Sc2VN in P21/m | ML-r2SCAN meta-GGA | density 4.05 g/cm³
NiGeO2 in P21/c | ML-r²SCAN+U | distance to the next conduction band of its spin 0.02 eV
La7B2S8F11 in P1 | ML-r²SCAN+rVV10 shifted to the HSE06 gap | birefringence at 589 nm 0.086
Mo2 O9 Sr1 Te1 in #4 | ML-r2SCAN meta-GGA | isochoric specific heat at 298 K 0.443 J/(g K)